Rough figures, taken from calculations and perturbed at random.

We report the approximate r2SCAN E_rel (lowest found at r = 5.08 Å, q = 0, zero at the nearest pair) for O on S's site next to W on Mo's site in 2H-MoS2 (P63/mmc) as 0.4 eV.
Approximate r2SCAN | Si on Al's site next to Ti on Al's site in wurtzite AlN (P63mc) | E_rel (lowest found at r = 4.37 Å, q = +2, zero at the nearest pair) | about -0.1 eV
[approximate r2SCAN+rVV10 with HSE06 band edges] The conduction band discontinuity ΔEc (positive if higher in Mo0.5W0.5S2) for a W0.5Mo0.5S2/MoSe2 van der Waals heterostructure is 0.2 eV.
For Ti-vacancy-assisted migration of Ti-site Re in Ti (P6_3/mmc, no. 194, hcp), the Arrhenius activation energy for diffusion at the approximate r2SCAN level of theory is 3.0 eV.
In the case of PbSnO3/BaZr0.5Ge0.5O3 on PbSnO3(001) (remark: this method failed a lab check: barrier for electrons), the conduction band discontinuity ΔEc (positive if higher in BaZr0.5Ge0.5O3) from approximate dielectric-dependent hybrid + spin-orbit coupling is 2.12 eV.
The approximate HSE06 number for the binding energy of the complex (positive if bound) for neutral defects of a complex of a S-on-C substitution and a Ga-on-Si substitution in 4H-SiC is about 3.5 eV.
Property: conduction band discontinuity ΔEc (positive if higher in TiPtGe); system: TiPtGe(100) (F-43m) on top of SrHfO3(010) (Pnma); approximate r2SCAN+rVV10 with HSE06 band edges value: about -0.94 eV.
The E_seg (relative to bulk AlAs) for the copper interstitial at the interface between AlAs and the GaAs(001) substrate (2D concentration of 1.56×10¹⁴ atoms per cm²), according to approximate HSE06, is 0.0 eV.
Approximate r2SCAN predicts the segregation energy from bulk Ge for F_i at the Ge/Si(110) heterointerface (2D concentration of 0.8×10¹⁴ atoms per cm²) to be about 0.18 eV.
As for a complex of a C-on-O substitution and a C-on-Al substitution in corundum (Al2O3) (remark: C_Al–C_O(+5) may not be converged; the host may rearrange around C_Al–C_O(+5); C_O(+4) may not be converged; a level of C_Al–C_O may be missing), the binding energy of the complex (positive if bound) for C_Al⁺¹ + C_O⁺⁴ → (C_Al–C_O)⁺⁵ with approximate HSE06 comes out at 2.7 eV.
